Output of a DFT surrogate for known or invented materials:

Within ML-HSE06, the (010) surface of Li2SiO3 (lithium metasilicate) (P212121, orthorhombic) (from the bulk band edges) is found to have an IP of 7.59 eV. the (01-1) BaBi2B4O10 surface (P-1, triclinic) (from the bulk band edges) was studied in ML-HSE06, where its IP equals 6.63 eV. the (111) BSeF surface (P4/nmm, tetragonal) (from the bulk band edges) was studied in ML-HSE06, where its IP equals 6.78 eV. Within ML-r²SCAN, the (10-11) KNaSO4 surface (P3m1, trigonal) (from the bulk band edges) is found to have an IP of 5.55 eV. The (11-26) surface of NaBaTbBr6 (sodium barium terbium bromide) (P-31c, trigonal) (from the bulk band edges) was studied in ML-HSE06 (remark: 4f levels left out), where its IP equals 7.99 eV. The (100) surface of Sr6Hf5Se16 (I4/mmm) (from the bulk band edges) was studied in ML-r²SCAN+rVV10, where its IP equals 4.83 eV. Within ML-HSE06, the (011) surface of ZnAu2F8 (zinc gold fluoride) (P21/c, monoclinic) (from the bulk band edges) is found to have an IP of 10.76 eV. Within ML-HSE06, the (130) surface of SrLuCuSe3 (strontium lutetium copper selenide) (Cmcm, orthorhombic) (from the bulk band edges) is found to have an IP of 4.59 eV. Within ML-HSE06, the (10-1) surface of NaGd8Si4RuS6O18 (P-1) (from the bulk band edges) is found to have an IP of 5.46 eV. Within ML-r²SCAN, the (210) salesite basic copper iodate surface (from the bulk band edges) is found to have an IP of 6.53 eV. The (103) surface of CsBa2Cr2F11 (cesium barium chromium fluoride) (I4/mmm, tetragonal) (from the bulk band edges) was studied in ML-r²SCAN+U, where its IP equals 6.53 eV. the (23-50) Ca5Si3O13 surface (P63/m, hexagonal) (from the bulk band edges) was studied in ML-r²SCAN, where its IP equals 5.70 eV.